Estimated by a model fitted to DFT

1. Co2MnGa (100) [Fm-3m] deposited on SiC (100) [F-43m]: ML-predicted r2SCAN+rVV10 (remark: this method failed a lab check: work of separation) work of separation (WoS) 5.26 J m⁻²
2. Au (111) [Fm-3m] deposited on Bi2Se3O10 (110) [C2/c]: ML-predicted r2SCAN+rVV10 (remark: this method failed a lab check: work of separation) work of separation (WoS) 0.43 J m⁻²
3. P4/nmm ZrS(001) on P4/nmm BiOF(001): ML-predicted r2SCAN+rVV10 (remark: this method failed a lab check: work of separation) work of separation (WoS) 1.1 J m⁻²
4. Cu (110) [Fm-3m] deposited on La2O3 (0001) [P-3m1]: ML-predicted r2SCAN+rVV10 (remark: this method failed a lab check: work of separation) work of separation (WoS) 1.25 J m⁻²